Formula & Space group & Method & Remark & Result \\
\hline
Sc$_{3}$Al$_{2}$RhFe$_{3}$ & P$\bar{6}$2m, No. 189 & ML-hybrid DFT (HSE06) & - & predicted band gap 0.00 eV \\
C$_{15}$H$_{19}$GaO & P$\bar{1}$, No. 2 & ML-r2SCAN+rVV10 & - & predicted band gap 3.46 eV \\
Ba$_{2}$CaTe$_{3}$ & P$\bar{3}$m1, No. 164 & ML-hybrid DFT (HSE06) & - & electronic permittivity 5.48 \\
amorphous Si$_{20.1}$Al$_{10.4}$Ba$_{6.7}$O$_{62.7}$ & - & ML-r2SCAN+rVV10 & a learned potential made the glass & density 3.12 g/cm³ \\